{"compound": "Mg7Ag2SbN2", "space_group": "P1", "method": "ML-DFT-r2SCAN", "ε_2^inter(3 eV)": 12.5}
{"compound": "CuIn5S8", "space_group": "F-43m", "method": "ML-DFT-r2SCAN", "refractive index": 2.77}
{"compound": "CaCuFeO5Y", "space_group": "P4mm", "method": "ML-r²SCAN+U shifted to the HSE06 gap", "refractive index n (λ = 589 nm)": 2.30}
{"compound": "Cs2K2IrO4", "space_group": "C2/m", "method": "ML-DFT-r2SCAN", "upper limit of the phonon spectrum [cm-1]": 692}
{"compound": "SrMnSn2O6 (strontium manganese tin oxide)", "space_group": "Pna2_1", "method": "ML-r²SCAN+U", "S-wave velocity V_S [km/s]": 3.37}
{"compound": "double perovskite Ba2LuO6Re", "method": "ML-DFT-r2SCAN", "R(550 nm) [%]": 11.5}
{"compound": "CaCr2O8Se", "space_group": "Cmmm", "system": "at 300 K", "method": "ML-r²SCAN+U", "specific-heat-weighted anharmonic phonon linewidth in percent of frequency": 1.36}
{"compound": "intermetallic Be2NiPdGa4", "space_group": "Amm2", "method": "ML-DFT-r2SCAN", "bare intraband plasma frequency ħω_p [eV]": 5.95}
{"compound": "bismuth tantalate", "space_group": "P2_1/m", "method": "ML-r²SCAN+SOC", "spin-splitting parameter α of the valence band [eV Å]": 0.0000}
{"compound": "intermetallic MgFeAl5", "space_group": "P4/mmm", "method": "ML-DFT-r2SCAN", "11 component of the elastic stiffness tensor in Voigt notation [GPa]": 164}
{"compound": "ordered Al0.5Ga0.5AgS2", "space_group": "P1", "method": "ML-r²SCAN shifted to the HSE06 gap", "ideal PCE at 0.5 μm absorber thickness (direct transitions only) [%]": 5.9}
{"compound": "Ca3MnSe4 (calcium manganese selenide)", "space_group": "Pmn2_1", "method": "ML-r²SCAN+rVV10 and HSE06", "maximum effective transverse piezoelectric coefficient e_31,f [C/m²]": 0.57}